ML-r2SCAN+rVV10 predicts that Ba2Y2Se5 (Cmce) (at 300 K) has a κL (isotopically pure) of 1.2 W m⁻¹ K⁻¹.
ML-r2SCAN gives tetragonal Ca₂Ni₄SnAl₃ (P-4m2, #115) an intraband plasma frequency of 4.6 eV.